Machine-learning estimates, not calculations

Calculations on the Li_Hf substitutional defect with Lu at a site normally held by Hf as its nearest neighbour in monoclinic HfO2 (space group P21/c) with ML-predicted HSE06 yield a pair binding energy at total charge +1 of 0.88 eV.